Output of a DFT surrogate for known or invented materials.

Task: estimate the ML-r2SCAN+rVV10 result for Pm-3m YbIn(110) on P-4m2 AlGaAs2(100) [zincblende (110)] (remark: this method failed a lab check).
Answer: interface separation energy 1.65 J m⁻²

Task: estimate the ML-DFT-r2SCAN result for an isolated Ga solute atom in face-centered cubic magnesium.
Answer: solution energy referenced to the solute's elemental chemical potential -0.29 eV

Q: What does ML-DFT-r2SCAN give for Al3 C8 Mo12 in P63/mcm?
A: The heat of formation is -0.15 eV/atom.

Task: estimate the ML-r2SCAN+rVV10 with HSE06 band edges result for Se vacancy in Cd2Si2Ag4Te2Se3S3 in P-1 (in the growth that favours it most) (remark: further charges may be stable).
Answer: defect formation energy at mid-gap 1.45 eV

Task: estimate the ML-DFT-HSE06 result for Th3Zr2Br5F15 in Pnma.
Answer: predicted band-gap energy 4.10 eV

Task: estimate the ML-r2SCAN+rVV10 result for amorphous AlSrHfOx (Al:Sr:Hf = 68:20:12) (remark: a learned potential made the glass).
Answer: E 111 GPa

Task: estimate the ML-DFT-r2SCAN result for phosphorus in titanium at 500 K.
Answer: Gibbs free energy of grain boundary segregation -0.68 eV

Task: estimate the ML-DFT-r2SCAN result for F6 Ga1 Sb1 Si1 in P2.
Answer: predicted band-gap energy 2.18 eV